ML-r²SCAN predicts that Mn2NbSi (Fm-3m) has a predicted band gap of 0.0 eV.
ML-r²SCAN predicts that tetragonal VPt$_{14}$Zn (P4/mmm, No. 123) has a bulk modulus of 261 GPa.
ML-GGA-PBEsol predicts that orthorhombic Tb$_5$Y$_5$C$_6$ (Fmmm, No. 69) (remark: 4f levels left out) has a predicted band gap of 0.0 eV.
ML-HSE gives the (11$\bar{2}$2) trigonal RbKZrF$_6$ surface (P$\bar{3}$1c, No. 163) (from the bulk band edges) an ionization potential of 10.1 eV.
ML-HSE06 + SOC gives the junction between AlSb and In$_{0.3125}$Al$_{0.4375}$Ga$_{0.25}$Sb grown on In$_{0.625}$Ga$_{0.375}$Sb(001) (remark: this method failed a lab check) a hole barrier from the first layer into the second of -0.2 eV.
ML-r²SCAN gives the (100) orthorhombic Li$_2$Sc$_3$Mn$_2$VRh$_2$O$_{14}$ surface (Imm2, No. 44) (from the bulk band edges) an ionization potential of 4.6 eV.
ML-HSE06 + SOC predicts that AlAs0.25Sb0.75/GaSb on GaSb(110) (remark: this method failed a lab check) has a hole barrier from the first layer into the second of -0.6 eV.
ML-r2SCAN+rVV10 with HSE06 band edges gives hexagonal CuI(0001)B covered by PtCoO$_2$(0001), lattice match 3 (remark: this method failed a lab check) an electron barrier of 1.5 eV.
ML-r2SCAN+rVV10 predicts that amorphous Ti50Si32Ni18 oxynitride with 30% N (remark: a learned potential made the glass) has a Young's modulus of 129 GPa.
ML-r2SCAN+rVV10 with HSE06 band edges predicts that BaO$_2$(001) covered by Pd$_{13}$Te$_3$(100) (remark: this method failed a lab check) has an electron barrier of 2.1 eV.
ML-r2SCAN+rVV10 predicts that amorphous La58Si23Y19 oxide (remark: a learned potential made the glass) has a Young's modulus of 84 GPa.
ML-r2SCAN+rVV10 predicts that triclinic AmCl$_4$ (P$\bar{1}$, No. 2) has an electron effective mass of 12 m_e.
ML-r2SCAN+rVV10 predicts that Ta$_2$AlC(0001) on an Y$_3$Ge$_4$(001) substrate (remark: this method failed a lab check) has a work of separation of 3.5 J/m².
ML-r2SCAN+rVV10 with HSE06 band edges predicts that InGaZnO$_4$(11$\bar{2}$0) covered by Li(100) (remark: this method failed a lab check) has an electron barrier of -0.2 eV.
ML-r²SCAN gives the (3$\bar{2}$$\bar{1}$2) rhombohedral Ti$_4$Ga$_3$ surface (R$\bar{3}$, No. 148) a surface energy of 1.8 J/m2.
ML-r²SCAN predicts that the (110) surface of OsW23N48 (C222) has a surface energy of 1.4 J/m2.
ML-r2SCAN+rVV10 predicts that the (001) orthorhombic SrLa$_2$Ge$_2$Si surface (Cmcm, No. 63) has a work function of 2.5 eV.
ML-r²SCAN gives a neutral O vacancy in monoclinic Zn$_2$Ta$_2$O$_7$ (P2$_1$/c, No. 14) (O-rich) a formation energy of 5.1 eV.
ML-GGA-PBEsol predicts that tetragonal Ca$_4$ScO$_4$ (I4/m, No. 87) has a shear modulus of 61 GPa.
ML-r²SCAN gives monoclinic Ca$_3$Ge$_2$As$_4$ (C2/c, No. 15) (remark: without LO-TO splitting) a highest zone-center phonon of 303 cm-1.
an ML model of a dielectric-dependent hybrid + SOC predicts that BiGa0.75Sc0.25O3/BiScO3 on LaInO3(001) (remark: this method failed a lab check) has an electron barrier from the first layer into the second of 0.3 eV.
ML-r2SCAN+rVV10 gives monoclinic VAu$_5$BeSb$_3$ (Cm, No. 8) a predicted band gap of 0.0 eV.
ML-r2SCAN+U and HSE06 gives triclinic BaCaCo$_2$Fe$_2$O$_7$ (P1, No. 1) a static dielectric constant of 15.
ML-r²SCAN predicts that monoclinic Sc$_{12}$V$_3$Sn$_7$Ge$_{14}$ (P2$_1$/m, No. 11) has a plasma frequency of 2.1 eV.